crystal & theory & result \\
\hline
I4/mmm Ba2ZnN2 (101)/P-3m1 ThCu2P2 (0001) & ML-r2SCAN+rVV10 with HSE06 band edges & VBO (Ba2ZnN2 relative to ThCu2P2) -0.19 eV \\
P-3m1 SnSe2 (0001)/R-3 CaSnF6 (11-20) & ML-r2SCAN+rVV10 with HSE06 band edges & VBO (SnSe2 relative to CaSnF6) 5.02 eV \\